Machine-learning estimates, not calculations

Q: What does ML-estimated HSE06 give for the 1NN complex of K occupying one Ga site with the Zn-on-Ga substitution in wurtzite GaN?
A: The reaction energy gain for K_Ga(0) + Zn_Ga(-1) → K_Ga–Zn_Ga(-1) is 0.48 eV.

Q: What does ML-HSE06 give for the N_O substitutional defect as a nearest neighbour of Na at a site normally held by Hf in polar orthorhombic HfO2 in Pca21?
A: The binding energy when E_F lies at mid-gap is -0.82 eV.

Q: What does ML-estimated HSE06 give for one Te atom in place of a host O atom immediately neighbouring Lu substituting for In in bixbyite In2O3?
A: The pair binding energy (Lu_In(0) + Te_O(+6) → Lu_In–Te_O(+6)) is 0.25 eV.

Task: estimate the estimated HSE06 result for a complex of Y at a Si site and a vacant Si site in sinoite (Si2N2O).
Answer: defect-pair binding energy for Y_Si(-1) + v_Si(-2) → Y_Si–v_Si(-3) 0.31 eV

Q: What does ML-estimated HSE06 give for a Cl atom occupying a S site next to a Cl_i interstitial in bulk 2H-MoS2?
A: The charge-conserving binding energy for Cl_S(0) + Cl_i(-1) → Cl_S–Cl_i(-1) is 0.64 eV.

Task: estimate the surrogate HSE06 result for the F-on-As substitution and the C interstitial on neighbouring sites in zinc-blende GaAs.
Answer: energy lowering upon pairing, F_As(+1) + C_i(0) → F_As–C_i(+1) 1.94 eV

Q: What does ML-estimated HSE06 give for a complex of substitutional Cd on the Al sublattice and Nb in place of one Al atom in theta-Al2O3?
A: The complex binding energy with E_F at the conduction band's bottom is -0.15 eV.

Q: What does surrogate HSE06 give for the nearest-neighbour pair of the Al-on-Zr substitution and a vacant Zr site in Hf0.5Zr0.5O2 in hafnia's polar orthorhombic form, with Hf and Zr in alternate (001) planes?
A: The binding energy, neutral complex from neutral partners is 1.13 eV.

Task: estimate the ML-estimated HSE06 result for a complex of one Be atom in an interstitial position and Si occupying one Ge site at nearest-neighbour separation in Ge-I.
Answer: charge-conserving binding energy for Si_Ge(0) + Be_i(+2) → Si_Ge–Be_i(+2) -0.03 eV

Q: What does ML-HSE06 give for the nearest-neighbour pair of Ag substituting for Zn and the La_Zn substitutional defect in wurtzite ZnO in P63mc?
A: The reaction energy gain for Ag_Zn(-1) + La_Zn(+1) → Ag_Zn–La_Zn(0) is 0.54 eV.

Q: What does ML-estimated HSE06 give for tungsten on the gallium site beside indium replacing a gallium atom in 3C-GaP?
A: The pair binding energy (In_Ga(0) + W_Ga(-1) → In_Ga–W_Ga(-1)) is 0.05 eV.

Task: estimate the estimated HSE06 result for a complex of a La atom occupying a Mg site and Li at a Mg site in MgO in Fm-3m.
Answer: binding energy for La_Mg(+1) + Li_Mg(0) → La_Mg–Li_Mg(+1) 0.31 eV

Task: estimate the ML-estimated HSE06 result for Mo on Si's site next to interstitial F in 4H-SiC.
Answer: pair binding energy (Mo_Si(0) + F_i(-1) → Mo_Si–F_i(-1)) 0.66 eV

Task: estimate the ML-predicted HSE06 result for Si on Cu's site next to interstitial Na in cuprite Cu2O.
Answer: energy gain upon Si_Cu(+1) + Na_i(+1) → Si_Cu–Na_i(+2) -0.54 eV

Q: What does estimated HSE06 give for substitutional Fe on the Sn sublattice next to a vacancy on the Sn site in tetragonal rutile SnO2?
A: The binding energy of the neutral pair is 0.94 eV.

Q: What does ML-predicted HSE06 give for substitutional Mg on the Si site and an interstitial O atom side by side in silicon?
A: The pair binding energy (Mg_Si(-1) + O_i(0) → Mg_Si–O_i(-1)) is 0.65 eV.

Q: What does surrogate HSE06 give for the 1NN complex of interstitial H with substitutional F on the O site in ceria (CeO2) in Fm-3m?
A: The charge-conserving binding energy for F_O(+1) + H_i(+1) → F_O–H_i(+2) is 0.03 eV.

Task: estimate the estimated HSE06 result for Al on Zn's site next to Fe on Zn's site in InGaZnO4 in P2/m (an ordered alloy).
Answer: pair binding energy (Al_Zn(+1) + Fe_Zn(0) → Al_Zn–Fe_Zn(+1)) 0.08 eV

Q: What does ML-HSE06 give for a nearest-neighbor pair of a Be atom at an interstitial site and I in place of one O atom in cubic Y2O3 in Ia-3?
A: The pair binding energy (I_O(+1) + Be_i(0) → I_O–Be_i(+1)) is 0.52 eV.

Q: What does surrogate HSE06 give for Y in place of one Si atom paired with a C_i interstitial in α-quartz SiO2?
A: The binding energy associated with Y_Si(-1) + C_i(-2) → Y_Si–C_i(-3) is -0.53 eV.

Task: estimate the surrogate HSE06 result for Mg on Ti's site next to Re on Ti's site in anatase TiO2 in I41/amd.
Answer: reaction energy gain for Mg_Ti(-2) + Re_Ti(+1) → Mg_Ti–Re_Ti(-1) 0.26 eV

Q: What does surrogate HSE06 give for a complex of W occupying one Ga site and substitutional Sb on the In site at nearest-neighbour separation in In0.5Ga0.5As, with In and Ga in alternate (001) planes (the real alloy is mostly random)?
A: The neutral-state association energy is -0.22 eV.

Q: What does ML-predicted HSE06 give for a complex of oxygen in place of one germanium atom and interstitial beryllium in zinc-blende SiGe (an ordered alloy)?
A: The binding energy of the complex formed via O_Ge(+2) + Be_i(0) → O_Ge–Be_i(+2) is 1.41 eV.

Task: estimate the surrogate HSE06 result for substitutional Sn on the Si sublattice beside a P_N substitution in β-Si3N4.
Answer: binding energy (positive if they attract) (between neutral defects) 0.18 eV

Q: What does ML-predicted HSE06 give for a complex of As substituting for Zr and Mn at a Zr site in monoclinic ZrO2?
A: The binding energy with pair and constituents neutral is 1.86 eV.

Q: What does ML-predicted HSE06 give for the La_Al substitutional defect adjacent to substitutional P on the As site in cubic AlAs?
A: The binding energy (Fermi level at the valence band's top) is 0.21 eV.

Task: estimate the surrogate HSE06 result for a nearest-neighbor pair of Be at a Hf site and Ag replacing a Hf atom in hafnon (HfSiO4).
Answer: binding energy (positive if they attract) (Ag_Hf(0) + Be_Hf(+1) → Ag_Hf–Be_Hf(+1)) 1.14 eV

Q: What does ML-predicted HSE06 give for I at the Te position next to a vanadium interstitial in zinc blende cadmium telluride?
A: The pair binding energy (energy cost of separating the pair) for I_Te[+1] + vanadium_i[+1] → (I_Te–vanadium_i)[+2] is -0.13 eV.

Q: What does estimated HSE06 give for the first-neighbour pair formed by Si on the W sublattice and an interstitial N atom in bulk 2H-WSe2?
A: The E_B (neutral) is 2.08 eV.

Task: estimate the ML-HSE06 result for a nearest-neighbor pair of a Ti atom occupying a Ge site and As replacing an O atom in rutile GeO2 in P42/mnm.
Answer: binding energy (positive if they attract) (As_O(-1) + Ti_Ge(0) → As_O–Ti_Ge(-1)) -0.1 eV

Q: What does ML-HSE06 give for a nearest-neighbor pair of interstitial N and Al at a Zn site in zinc-blende ZnSe in F-43m?
A: The binding energy (positive if they attract) (Al_Zn(+1) + N_i(-1) → Al_Zn–N_i(0)) is 0.97 eV.

Task: estimate the ML-estimated HSE06 result for a nearest-neighbor pair of substitutional Te on the S sublattice and P substituting for W in bulk 2H-WS2.
Answer: fixed-charge binding energy (q = -1) 0.22 eV